Estimates for ideal, clean interfaces

surrogate r2SCAN+rVV10 predicts that P63/mmc Ho(10-10) on P4/mmm NbIr(101) has a work of separation of 3.67 J m-2.
surrogate r2SCAN+rVV10 predicts that γ′-Cu₃Al(100) on a MoSi2-type TaNi₂(110) substrate has a work of separation of 4.1 J m-2.
surrogate r2SCAN+rVV10 predicts that bcc Nb(111) on a hexagonal SrIn₂P₂(0001) substrate (remark: this method failed a lab check: work of separation) has a work of separation of 2.91 J m-2.
surrogate r2SCAN+rVV10 gives cubic CsH(100) on a tetragonal Sr₂TiO₄(001) substrate a work of separation of 0.3 J m-2.
surrogate r2SCAN+rVV10 predicts that cubic MgAg(100) on an orthorhombic PtGe₂(110) substrate has a work of separation of 1.83 J m-2.
surrogate r2SCAN+rVV10 predicts that Pm-3n Nb3Pt(110) on Fd-3m NdMg2(110) has a work of separation of 3.32 J m-2.
surrogate r2SCAN+rVV10 gives face-centered cubic Ni(100) on a TiO₂(100) (P4₂/mnm) substrate (remark: this method failed a lab check: work of separation) a work of separation of 1.4 J m-2.
surrogate r2SCAN+rVV10 gives Fd-3m LuRh2(110) on R-3m LaSb5O12(10-14) (remark: this method failed a lab check: work of separation) a work of separation of 3.57 J m-2.
surrogate r2SCAN+rVV10 predicts that cubic Ir(110) on a fluorite-type PrH₂(110) substrate has a work of separation of 4.06 J m-2.
surrogate r2SCAN+rVV10 predicts that the Be(0001)–tugarinovite-structured WO₂(111) interface (remark: this method has passed no lab check, and failed one on pairs that react) has a work of separation of 1.68 J m-2.
surrogate r2SCAN+rVV10 predicts that cubic AlP(110) on a tetragonal BiOI(001) substrate has a work of separation of 0.18 J m-2.
surrogate r2SCAN+rVV10 predicts that L21 Co₂FeAl(100) on a cubic TaIr₃(111) substrate has a work of separation of 4.7 J m-2.
surrogate r2SCAN+rVV10 predicts that B20 PdGa(110) on a monoclinic TaSe₃(001) substrate has a work of separation of 1.2 J m-2.
surrogate r2SCAN+rVV10 predicts that hexagonal WN(10-12) on a NaCl-type LiH(100) substrate (remark: this method failed a lab check: work of separation) has a work of separation of 2.25 J m-2.
surrogate r2SCAN+rVV10 predicts that I4mm BaSrTi2O6(100) [perovskite (110)] on Cmcm BaCu4S3(011) has a work of separation of 0.67 J m-2.
surrogate r2SCAN+rVV10 predicts that Fm-3m CrN(100) on Pm-3m BaZrO3(100) has a work of separation of 2.61 J m-2.
surrogate r2SCAN+rVV10 gives β-ZrMo₂O₈(20-1) on a hexagonal AcCl₃(10-10) substrate a work of separation of 0.77 J m-2.
surrogate r2SCAN+rVV10 gives WC-type ZrTe(10-10) on a β-KBiS₂(10-14) substrate (remark: this method failed a lab check: work of separation) a work of separation of 0.32 J m-2.
surrogate r2SCAN+rVV10 gives NaCl-type LaBi(100) on a tetragonal BaS₃(001) substrate (remark: this method failed a lab check: work of separation) a work of separation of 1.45 J m-2.
surrogate r2SCAN+rVV10 gives Pm-3m ZrRu(100) on P6/mmm ZrB2(11-20) a work of separation of 4.74 J m-2.
surrogate r2SCAN+rVV10 predicts that R-3c Ti2O3(11-20) on P-3m1 La2O2S(01-11) (remark: this method failed a lab check: work of separation) has a work of separation of 0.89 J m-2.
surrogate r2SCAN+rVV10 gives hexagonal Zr(10-11) on an orthorhombic PtGe₂(010) substrate a work of separation of 3.24 J m-2.
surrogate r2SCAN+rVV10 predicts that MAX-phase Ti₂AlN(0001) on a hcp Tl(10-11) substrate has a work of separation of 2.44 J m-2.
surrogate r2SCAN+rVV10 predicts that tetragonal Sn(110) on an orthorhombic Zr₃AlN(001) substrate has a work of separation of 2.24 J m-2.